Formula & Symmetry & Theory & Estimated band-gap energy [eV] \\
\hline
Li$_4$CoGe$_5$MoO$_{15}$ & P-1 & ML-r²SCAN & 0.87 \\
Ni$_7$BiAs$_2$ & R-3c & ML-r²SCAN & 0.00 \\